These calculated values have been blurred a little, so none is exact.

Approximate r2SCAN with hybrid band edges | Sc2O3/monolayer MoS2 (remark: a learned potential made the glass; this method failed its lab check) | barrier height for electrons going from MoS2 to Sc2O3 | 2.6 eV
With approximate dielectric-dependent hybrid + SOC, the barrier height for electrons going from β-Al1.5In0.25Ga0.25O3 to β-Al0.75Ga1.25O3 for β-Al1.5In0.25Ga0.25O3/β-Al0.75Ga1.25O3 on β-Ga2O3(010) is -0.31 eV.
Approximate HSE06 predicts the (+/0) thermodynamic transition level above the valence band edge for a pair made of Ga incorporated on the Si sublattice and Mg incorporated on the Si sublattice in 4H-SiC (remark: at or just beyond a band edge in HSE06) to be -0.17 eV.
With approximate r2SCAN (Ansatz, on VASP's structure, k points: 4), the change in electron Schottky barrier height for Al for Ge in plane 3 (site 4, with 3 Ge and 1 Si as neighbours) at a contact of amorphous Ti0.62(Si,Ge)0.38 on Si0.5Ge0.5, sample 2 is about 0.4 eV.
For S in place of N at the interface of In0.25Ga0.75N on GaN(0001) (2.85×10¹⁴ per cm²), the dopant energy at the interface relative to that in bulk In0.25Ga0.75N at the approximate r²SCAN level of theory is -0.15 eV.
Using approximate HSE06, we find that the binding energy of the complex for Be_{B}[-] + Vac_{B}[2-] → (Be_{B}–Vac_{B})[3-] (energy released on pairing) for Be on B's site next to a vacancy of B in h-BN (P63/mmc) (remark: Be_B–v_B(-3) may not be converged; Be_B–v_B can rearrange into a lower defect; v_B can rearrange into a lower defect) is -0.96 eV.
If you need the barrier height for electrons going from SnS to PtSeTe for PtSeTe on SnS, approximate r2SCAN+rVV10 with HSE06 band edges gives -0.39 eV.
Using approximate HSE06, we find that the binding energy of the complex for neutral pair from neutral constituents (energy released on pairing) for a pair made of a Ge vacancy defect and a Si vacancy defect in zinc-blende SiGe (an ordered alloy) (remark: v_Ge–v_Si(0) can rearrange into a lower defect; v_Ge–v_Si can rearrange into a lower defect; v_Ge(0) can rearrange into a lower defect) is about 1.9 eV.
When In on Sn's site next to Y on Sn's site in alpha-SnO (P4/nmm) is treated with approximate HSE06, the binding energy of the complex for Fermi energy at mid-gap (energy released on pairing) is about 0.66 eV.
With exchange and correlation described by approximate r²SCAN, the segregation energy from bulk Si for the Si0.5Ge0.5/Si(001) heterojunction with Cu incorporated interstitially at the interface (0.84×10¹⁴ per cm²) (remark: another sort of site lies lower; the alloy is an ordered stand-in) is 0.01 eV.
The table lists the approximate HSE06 binding energy of the complex for neutral pair from neutral constituents (energy released on pairing) for a pair made of Al incorporated on the Si sublattice and Ge incorporated on the Si sublattice in 4H-SiC as about -0.28 eV.
The approximate HSE06 binding energy of the complex for neutral pair from neutral constituents (energy released on pairing) for a pair made of Al incorporated on the Zr sublattice and Mg incorporated on the Zr sublattice in monoclinic ZrO2 (remark: the host may rearrange around Al_Zr–Mg_Zr(0)) is 1.2 eV.
Property: binding energy of the complex for Re_{W}[0] + Vac_{S}[-] → (Re_{W}–Vac_{S})[-] (energy released on pairing); system: a pair made of Re incorporated on the W sublattice and a S vacancy defect in 2H-WS2 (P63/mmc) (remark: the donor level of Re_W is probably too deep); approximate r²SCAN value: about 1.27 eV.
Note on Cu as an interstitial at the interface of In0.5Al0.5P on In0.5Ga0.5P(001) (1.55×10¹⁴ per cm²): dopant energy at the interface relative to that in bulk In0.5Ga0.5P with approximate HSE06 is about -0.06 eV.
Our approximate PBE0 estimate of the (+/0) thermodynamic transition level above the valence band edge for an O vacancy defect in α-Al2O3 (R-3c) is 4.6 eV.
The entry for the HfSe3/PtO2 vdW heterojunction records the approximate r2SCAN+rVV10 with HSE06 band edges barrier height for electrons going from PtO2 to HfSe3 as -0.02 eV.
